Estimated by a model fitted to DFT

At the surrogate r²SCAN+rVV10 level, Pm-3n Mo3Ge(100) on Fm-3m ErSb(100) shows an ideal work of separation of 2.16 J m-2.